Learned estimates of DFT results:

When ErScZnRh (P2/m, monoclinic) is calculated with ML-r2SCAN, the permittivity at 633 nm (ε2) is 10.

We ran ML-r2SCAN on LiMg7Ir48Se16 (Amm2) and found that its permittivity at 633 nm (ε2) is 23.

When ZnGaAl14 (P63mc, hexagonal) is calculated with ML-r2SCAN, the permittivity at 633 nm (ε2) is 22.

We ran ML-r2SCAN on Ca2Zn3Cu3Ni2 (R3, rhombohedral) and found that its permittivity at 633 nm (ε2) is 14.